Learned estimates of DFT results.

We ran ML-r2SCAN+rVV10 on ScSe2Cl [R3m, no. 160] and found that its average volume per atom is 24.9 Å3/atom.